Estimated by a model fitted to DFT

crystal; theory; remark; work of separation [J/m²]
MoSi2(101) [I4/mmm]/La(0001) [P63/mmc] stack; surrogate r2SCAN+rVV10; -; 3.16
Fd-3m LaNi2(110) on R-3m KBiS2(10-14); surrogate r2SCAN+rVV10; this method failed a lab check: work of separation; 2.03
HfW2(100) [Fd-3m]/Nb3Te(110) [Pm-3n] stack; surrogate r2SCAN+rVV10; -; 5.85
YPtSb(110) [F-43m]/Se(10-10) [P3121] stack; surrogate r2SCAN+rVV10; -; 1.24
Ni(001) on monoclinic tungsten trioxide-type WO3(010); surrogate r2SCAN+rVV10; this method failed a lab check: a work of adhesion's change between two substrates; 1.11
P6/mmm ScB2(10-11) on Fddd Sc2S3(001); surrogate r2SCAN+rVV10; this method failed a lab check: work of separation; 1.36
LiZn(100) [Fd-3m]/Y2C(0001) [R-3m] stack; surrogate r2SCAN+rVV10; -; 1.74
RuAl(111) [Pm-3m]/Y2C(0001) [R-3m] stack; surrogate r2SCAN+rVV10; -; 3.52